(1 0 0) tetragonal PdCuSi$_3$ surface [#107]; ML-r²SCAN+rVV10; surface energy γ 1.06 J/m^2
(1 1 1) orthorhombic AgSe$_2$ surface [#60]; ML-DFT-r2SCAN; surface energy γ 0.29 J/m^2
Pd6Al [R-3m], (11-26) surface; ML-r²SCAN+rVV10; surface energy γ 1.94 J/m^2
(1 0 1) tetragonal CdSb$_2$O$_6$ surface [#136]; ML-DFT-r2SCAN; surface energy γ 1.26 J/m^2
(2 0 1) tetragonal Ta$_2$BeO$_6$ surface [#136]; ML-DFT-r2SCAN; surface energy γ 1.07 J/m^2
(1 0 1) tetragonal Au$_2$Ag$_6$Co surface [#139]; ML-r²SCAN+rVV10; surface energy γ 1.37 J/m^2
(1 0 0) orthorhombic IrNi surface [#51]; ML-RPBE; surface energy γ 1.90 J/m^2
(0 0 1) triclinic ZrCa$_4$N$_4$ surface [#2]; ML-DFT-r2SCAN; surface energy γ 1.15 J/m^2
(0 4 1) orthorhombic ReScB$_4$ surface [#55]; ML-DFT-r2SCAN; surface energy γ 2.39 J/m^2
(0 0 1) monoclinic Na$_2$P$_2$Te$_3$ surface [#12]; ML-r²SCAN+rVV10; surface energy γ 0.25 J/m^2
(0 0 1) monoclinic Hg$_2$I$_3$Br surface [#8]; ML-r²SCAN+rVV10; surface energy γ 0.13 J/m^2
(1 0 2) tetragonal GaMg$_2$LiS$_4$ surface [#121]; ML-DFT-r2SCAN; surface energy γ 0.64 J/m^2
(1 0 3) tetragonal TaInMg$_2$N$_4$ surface [#121]; ML-r²SCAN+rVV10; surface energy γ 2.39 J/m^2
(1 1 0) cubic HgCd$_3$Te$_4$ surface [#215]; ML-DFT-r2SCAN; surface energy γ 0.24 J/m^2
(1 1 1) tetragonal Co$_3$Ra$_5$O surface [#123]; ML-r²SCAN+rVV10; surface energy γ 0.42 J/m^2
(0 0 1) orthorhombic CuNiTh surface [#51]; ML-DFT-r2SCAN; surface energy γ 1.31 J/m^2